Rough figures, taken from calculations and perturbed at random

Calculations on N substituting for Si with C on the Si sublattice as its nearest neighbour in diamond cubic Si (Fd-3m) with approximate HSE06 yield a location of ε(0/-1) above the valence band edge of 0.62 eV.